Machine-learning estimates, not calculations

Task: estimate the surrogate r2SCAN result for Ni in interstitial configuration in the +2 charge state in SiC (3C).
Answer: migration barrier 2.75 eV